Estimates, from a fitted model

F1 N1 Sn1; ML-estimated rigidity modulus; 80 gigapascals

Al1 O1 is characterized by a room-temperature ML-estimated formation enthalpy of -2.93 eV atom⁻¹.

In C2 Cd2 La3 N5 S3 the ML-estimated m_e* is 3.23 m₀ at room temperature.

The reference value for the ML-estimated energy gap of Ge0.1Pb0.91Se0.9S0.09 is 0.59 eV.